Estimates for ideal, clean interfaces

ML-predicted r²SCAN+rVV10 gives TaSe3 (001) covered by Os (0001) a work of separation of 1.95 J/m^2.

ML-predicted r²SCAN+rVV10 gives Y3GaO6 (110) covered by Al (100) (remark: this method failed a lab check: work of separation) a work of separation of 1.03 J/m^2.

ML-predicted r²SCAN+rVV10 predicts that Na3OCl (100) covered by Ba2ZrS4 (001) has a work of separation of 0.66 J/m^2.

ML-predicted r²SCAN+rVV10 gives SiO2 (001) [I-42d] covered by WN (0001) (remark: this method failed a lab check: work of separation) a work of separation of 2.33 J/m^2.